ML-r²SCAN gives Sc2RuAl in P4/mmm a maximum plasma frequency of 4.73 eV. ML-r²SCAN predicts that YLi3Zn9 in C2/m, #12 has a maximum plasma frequency of 5.60 eV. ML-r²SCAN gives ZnRh4Ge6 in I-42m, #121 a maximum plasma frequency of 3.61 eV. ML-r²SCAN gives TeAl14 in P4_2/mnm, #136 a maximum plasma frequency of 7.91 eV.